Crystal	Functional	Remark	Formation energy [eV/atom]
melt-quenched amorphous Sn0.38In0.35Zn0.27Ox	ML-r²SCAN+rVV10	a learned potential made the glass	-1.73
amorphous La55S45 oxide	ML-r²SCAN+rVV10	a learned potential made the glass	-2.95
amorphous Si77Fe23 oxide	ML-r²SCAN+rVV10	a learned potential made the glass	-2.82
melt-quenched amorphous silicon calcium yttrium oxynitride (Ca/(Si+Ca+Y) = 0.28, Y/(Si+Ca+Y) = 0.18, N/(N+O) = 0.47)	ML-r²SCAN+rVV10	a learned potential made the glass	-2.37
amorphous W92H8 at 2.425 g/cm³	ML-r²SCAN+rVV10	a learned potential made the glass	0.57
amorphous Ge21In8Te71	ML-r²SCAN+rVV10	a learned potential made the glass	0.00
melt-quenched amorphous silicon aluminum zirconium oxynitride (Al/(Si+Al+Zr) = 0.34, Zr/(Si+Al+Zr) = 0.25, N/(N+O) = 0.73)	ML-r²SCAN+rVV10	a learned potential made the glass	-1.80
melt-quenched amorphous hafnium yttrium oxynitride (Y/(Hf+Y) = 0.48, N/(N+O) = 0.31)	ML-r²SCAN+rVV10	a learned potential made the glass	-3.13
amorphous Ge35Ag13S30Te22	ML-r²SCAN+rVV10	a learned potential made the glass	-0.08
melt-quenched amorphous carbon-hydrogen (98 at.% C and 2 at.% H, ρ = 2.949 g/cm³)	ML-r²SCAN+rVV10	a learned potential made the glass	0.57
melt-quenched amorphous niobium oxynitride (N/(N+O) = 0.36)	ML-r²SCAN+rVV10	a learned potential made the glass	-2.20
melt-quenched amorphous silicon barium oxynitride (Ba/(Si+Ba) = 0.32, N/(N+O) = 0.4)	ML-r²SCAN+rVV10	a learned potential made the glass	-2.33